## Pd₃Y₂As [Fmmm, orthorhombic]
ML-r2SCAN meta-GGA results
density of states at the Fermi energy: 0.285 per eV per atom

## PtPd₆Ir₂Zn₆Mn [Amm2, orthorhombic]
ML-r²SCAN+rVV10 results
density of states at the Fermi energy: 0.320 per eV per atom

## SnSc₆Ca [P4/mmm, tetragonal]
ML-r2SCAN meta-GGA results
density of states at the Fermi energy: 0.74 per eV per atom

## ScNiMg₂SbO₃ [P4/nmm, tetragonal]
ML-r²SCAN+rVV10 results
density of states at the Fermi energy: 0.194 per eV per atom